Approximate values from a learned model (not calculations).

We ran ML-r2SCAN with HSE06 band edges on a Ni-for-Mg substitution (NiMg) in magnesium titanate (space group R-3) (Δμ at the growth limit of lowest defect ΔH_f) (remark: further charges may be stable) and found that its E_form at the VBM (q = 0) is 0.01 eV.
When Au₉V₂Al₁₂Ti₈Li₂₁ (space group I-4m2) is calculated with ML-r²SCAN, the root-mean-square Fermi velocity is 2.46 ×10⁵ m/s.
When VKOCl₄ (space group C2) is calculated with ML-r2SCAN+rVV10 shifted to the HSE06 gap, the photovoltaic efficiency limit of a 0.5 μm film from direct optical transitions is 10.3 %.
When C₂H₁₄F₄O₅SZr (space group P-1) is calculated with ML-r2SCAN with spin–orbit coupling, the spin splitting of the conduction band is 0.0 meV.